ML-G0W0 with spin-orbit coupling predicts that ZrScMgYO6 [Cmm2] has an estimated band gap of 6.25 eV. ML-GW (G0W0@r²SCAN) predicts that Cu3GdO3 [R-3c] has an estimated band gap of 2.24 eV. ML-HSE06 predicts that Cd2Si2As3P [C2] has an estimated band gap of 1.69 eV. ML-HSE06 predicts that Cd3H5I [Cmcm] has an estimated band gap of 2.70 eV. ML-HSE06 gives FrH2 [C2/m] an estimated band gap of 3.31 eV. ML-HSE06 gives In3Al3Ga2O12 [P21/c] an estimated band gap of 3.99 eV. ML-DD-RSH-CAM with spin-orbit coupling predicts that Ga3InP4 [P-43m] has an estimated band gap of 2.12 eV. ML-HSE06 gives WHf7Ba16O32 [P4/mmm] an estimated band gap of 1.23 eV. ML-HSE06 predicts that InKP2O7 [P21/c] has an estimated band gap of 6.09 eV. ML-HSE06 predicts that CoCe2PbS5 [I4/mcm] has an estimated band gap of 1.96 eV. ML-HSE06 gives SnSrSe3 [P21/c] an estimated band gap of 2.02 eV. ML-HSE06 predicts that Ba3Sb4Se9 [P21/c] has an estimated band gap of 1.63 eV.